Estimates for ideal, clean interfaces

At the ML-predicted r2SCAN+rVV10 level, orthorhombic Cs2P3(001) with a hexagonal Pd2Ge(10-10) overlayer (remark: this method failed a lab check: work of separation) shows a work of separation per unit area of 0.6 J/m^2.
According to ML-predicted r2SCAN+rVV10, tetragonal CuInSe2(101) with a β-YSF(0001) overlayer has a work of separation per unit area of 0.5 J/m^2.
At the ML-predicted r2SCAN+rVV10 level, cubic HfW2(110) with a cubic HfRu(110) overlayer shows a work of separation per unit area of 4.8 J/m^2.
At the ML-predicted r2SCAN+rVV10 level, rhombohedral KTbS2(10-11) with a trigonal SrMg2As2(0001) overlayer shows a work of separation per unit area of 0.6 J/m^2.